Machine-learning estimates, not calculations

Compound & Case & Method & Energy lowering upon pairing, Si_C(0) + Fe_i(0) → Si_C–Fe_i(0) [eV] \\
\hline
4H-SiC & Si_C-Fe_i complex & estimated HSE06 & 0.35 \\